ML-RPBE predicts that a Zr6ScN8(212) slab (P-1, #2) has an adsorption energy of H by RPBE of -0.1 eV.